{"formula": "TiS on AlGaN2(0001)", "xc": "ML-r2SCAN with HSE06 band edges", "remark": "this method failed a lab check", "barrier height ΦBn [eV]": 0.88}